Machine-learned estimates follow: all values approximate what the named method would give, and none is a calculation or measurement. Some random noise has been added.

Within ML-estimated HSE06, the E$_b$ (isolated defects minus complex) for neutral pair from neutral constituents for a scandium–cobalt defect pair (Sc$_{i}$–Co$_{i}$) in aluminum nitride (AlN) comes to about 1.26 eV.
For the work of separation after relaxation for the nickel(111)/Ta-terminated ε-TaN-type tantalum nitride (0001) interface with Zr at an areal density of 4.3 nm^-2 (remark: not checked against measurements), the ML-estimated r2SCAN value is 5.4 J/m2.
If ML-estimated r2SCAN is used for substitutional Ga on the Si site placed at the Tm$_{0.7}$Al$_{0.3}$O$_{0.91}$N$_{0.39}$-on-SiGe$_{3}$(001) interface (remark: an idealized interface; a learned potential made the glass), the resulting energy of segregation (dopant at the optimal interface site minus dopant in the semiconductor) is -0.29 eV.
The short answer is that the ML-estimated r2SCAN+rVV10 relaxed work of separation for a layer of chromium(110) on a substrate of lanthanum oxybromide (001) with an amount of N equivalent to 0.56 ML sandwiched between them (remark: this method failed a lab check: a work of adhesion's change between two substrates) is about 0.38 J/m2.
Using ML-estimated r2SCAN, we find that the interfacial dopant segregation energy for Ga substituting for Ge at an interface site in the iron germanide/germanium(110) stack (remark: an idealized interface) is -0.3 eV.
In ML-estimated HSE06, the E_bind (neutral defects, > 0 is attractive) associated with B at a substitutional site adjacent to Ag at a substitutional site in elemental silicon (Si) is -0.1 eV.
The ML-estimated r2SCAN data give the work of adhesion (energy per area to part the interface into relaxed surfaces, leaving the impurity where the energy is lower) for silver(001) deposited over an amount of B equivalent to 0.91 ML on Ta-terminated Ta$_{2}$AlC(0001) (remark: not checked against measurements) as 2.06 J/m2.
The predicted E_bind (neutral pair from neutral constituents, positive means attraction) for a vacancy–chromium defect pair (V_O–Cr_i) in anatase O2Ti (I41/amd, #141), using ML-estimated HSE06, is 0.6 eV.
Density functional theory with ML-estimated r2SCAN puts the segregation energy per atom (most stable interface position minus a position inside the semiconductor) for C on the Si sublattice at the plane of contact between nickel triphosphide and silicon(110) (remark: an idealized interface) at about 0.18 eV.
